Machine-learning estimates, not calculations

Lu on Al's site next to interstitial N in wurtzite AlN (P63mc) was studied in estimated hybrid DFT (HSE06) (remark: shallow levels aren't counted), where its (1-/3-) charge transition level above the VBM equals 4.86 eV.
Sn on Ga's site next to interstitial Cu in wurtzite GaN (P63mc) was studied in ML-estimated hybrid DFT (HSE06) (remark: shallow levels aren't counted), where its (2+/0) charge transition level above the VBM equals 2.52 eV.
A C_i-Fe_i pair in 4H-carborundum was studied in estimated hybrid DFT (HSE06) (remark: shallow levels aren't counted), where its (1+/0) charge transition level above the VBM equals 1.77 eV.
Within ML-estimated hybrid DFT (HSE06), an In_Si-Mn_Si pair in diamond cubic elemental silicon (No. 227) (remark: shallow levels aren't counted) is found to have a (0/1-) charge transition level above the VBM of 1.03 eV.